Crystal, Symmetry, System, Method, Remark, Result
intermetallic Nb2Co3Ir3, No. 187, (11-22) face, ML-DFT-r2SCAN, -, surface formation energy 2.70 J m⁻²
LaMg3TaMo7C2, No. 160, (0001) face, ML-DFT-r2SCAN, -, surface formation energy 1.11 J m⁻²
scandium tantalate (ScTaO4), No. 13, nitrogen replacing oxygen (N_{O}), ML-r²SCAN with HSE06 band edges, further charges may be stable, ε(0/−) − Ev 2.14 eV
ScAlN2(010) (Pmc2_1) [wurtzite (10-10)]/BeSiN2(010) (Pna2_1) stack, -, -, ML-r²SCAN+rVV10, this method failed a lab check, work of separation 2.57 J m⁻²
a-Sr0.6Ca0.4O/4H-SiC, -, -, ML-r²SCAN with hybrid band edges, a learned potential made the glass; this method failed a lab check, conduction-band offset ΔEc (Sr0.6Ca0.4O1 relative to 4H-SiC) -0.68 eV
lithium tin selenide (Li2SnSe3), No. 14, selenium-on-tin antisite (Se_{Sn}), ML-DFT-HSE06, further charges may be stable, ε(0/−) − Ev 1.58 eV
protactinium boride (PaB2), No. 139, -, "ML-r²SCAN, quasi-harmonic to first order", -, direction-averaged linear expansion coefficient αL(300 K) computed with the r2SCAN functional 5.7 ppm/°C
Cu2ZnSnSe4(100) (I-4)/PbZrO3(100) (Pbam) stack, -, -, ML-r²SCAN+rVV10, this method failed a lab check, work of separation 0.62 J m⁻²
SiO2(001) (I-42d)/NaI(100) (Fm-3m) stack, -, -, ML-r²SCAN+rVV10, this method failed a lab check, work of separation 0.85 J m⁻²
intermetallic MnCu3, No. 59, (001) face, ML-DFT-r2SCAN, -, workfunction 4.45 eV
Rb2S(110) (Fm-3m) on an AlP(100) (F-43m) substrate, -, -, ML-r²SCAN+rVV10 with HSE06 band edges, -, band offset VBM(Rb2S) − VBM(AlP) -0.54 eV
In(001)/monolayer ZrNCl junction, -, -, ML-r²SCAN+rVV10, -, unrelaxed work of separation W_sep 0.29 J m⁻²
K2ThI6, R-3, -, ML-r²SCAN+rVV10, -, effective mass of electrons 8.0 m_0
CaSc2Ni3, P4/mmm, -, ML-DFT-r2SCAN, -, plasma frequency 5.32 eV
"amorphous Si–Sn–O (23.3 at.% Si, 10 at.% Sn and 66.7 at.% O)", -, -, ML-r²SCAN+rVV10, a learned potential made the glass, energy of formation -2.54 eV/atom
Co(H3PO4)2(H2PO4)2, No. 2, -, ML-r²SCAN+U+rVV10 and HSE06, -, low-frequency dielectric constant 4.87
intermetallic Y2CoNi9, No. 65, (010) face, ML-DFT-r2SCAN, -, workfunction 3.89 eV
BaF2(111) (Fm-3m) on a MnPS3(001) (C2/m) substrate, -, -, ML-r²SCAN+rVV10 with HSE06 band edges, -, band offset VBM(BaF2) − VBM(MnPS3) -2.32 eV
intermetallic AgRu, No. 139, "silver diffusion via vacancies, path: the easiest", ML-r²SCAN on a learned potential's paths, -, activation energy for migration 0.42 eV
As2TeS2, Pnma, -, ML-DFT-HSE06, -, clamped-ion dielectric permittivity ε(∞) 15.2
Zr2SiGa, Fm-3m, (311) surface, ML-DFT-r2SCAN, -, surface formation energy 1.18 J m⁻²
amorphous La53Si34Mg13 oxide, -, -, ML-DFT-HSE06, a learned potential made the glass, estimated Eg including tail states 5.48 eV
LuB2 on a CdSe(000-1) substrate, -, -, ML-r²SCAN with HSE06 band edges, this method failed a lab check, electron barrier height -0.10 eV
lithium titanium vanadium oxide (Li4Ti5V3O16), No. 8, -, ML-r²SCAN+U, -, bulk modulus K 135 GPa
ZnSrSi2O6, No. 15, -, ML-r²SCAN+U, -, effective mass of electrons 0.44 m_0
BHf3Se6, No. 11, -, ML-r²SCAN+rVV10, -, formation energy per atom -1.21 eV/atom
intermetallic La3Mg4Sc4Pd, No. 107, -, ML-DFT-r2SCAN, -, estimated band gap Eg 0.00 eV
TiGeO2, No. 10, -, ML-r²SCAN+U, -, bulk modulus K 103 GPa
amorphous GeSeS (atomic ratio Ge:Se:S = 17:41:42), -, -, ML-r²SCAN with HSE06's shift, a learned potential made the glass; this method failed a lab check, estimated Tauc band gap 2.00 eV
intermetallic Ti7Pd14Ru3, No. 225, "palladium diffusion via vacancies, path: the easiest", ML-r²SCAN on a learned potential's paths, -, activation energy for migration 0.95 eV
RbF2Cl5, No. 9, (31-1) face, ML-r²SCAN+rVV10, -, E_vac − E_VBM 7.14 eV
ordered Cs0.5Li1.5Se, No. 12, (001) face, ML-DFT-r2SCAN, -, E_vac − E_VBM 2.55 eV